monolayer PtS2 on TiSe2 | ML-r2SCAN+rVV10 with HSE06 band edges (remark: this method failed a lab check) | electron barrier 1.18 eV